Estimates, from a fitted model

ML-estimated band gap [electron volts]
magnesium nickel oxide (Mg0.92Ni0.08O): 5.3
Mg0.96Ni0.04O: 6.0
cesium terbium silver selenide (CsTb2AgSe4): 1.7
SiS1.84Se0.16: 3.2
La5Ca5.53Sc0.8S7N4 [Imma]: 2.1
CdGaSbSe: 1.0
Cu2.99Si0.01SbS3: 1.4
Ge2PdS4: 1.7
BrC2H2HgN3: 3.9
H7S0.99Se0.01IO10: 4.1
Ge3O4: 3.2
Cs-Ba-Bi compound CsBaBi: 0.75
potassium terbium oxide (KTbO2): 5.4
Cs3.8Rb0.2Ti3Ge4Cl17 [C2/m]: 1.6
FeCu3PSe7: 0.8
Gd4SnS4O4: 2.2
strontium indium nickel oxide (SrIn2NiO5): 2.2
NdBiS2Te: 0.50
Ca2V2Te2O11: 3.2
aluminum copper telluride (Al3CuTe5): 2.1
Tb2Ta2O7Cl2: 4.0
BiHSe: 0.75
KTl0.756Rb0.084Cl3: 2.8
K2CdBr4: 4.3
rubidium terbium thallium sulfide (Rb2Tb4Tl4S9): 2.2
Na3LuO4 [P2/c]: 3.9
silver arsenide (AgAs2): 0.76
barium yttrium selenide (Ba3Y4Se9): 2.3
magnesium cadmium selenide (Mg0.92Cd0.08Se): 3.9
manganese cadmium bromide (Mn0.2Cd0.8Br2): 4.0
Ta0.5Hf0.33As0.67O1.5: 1.0
NiH4N2O8: 3.7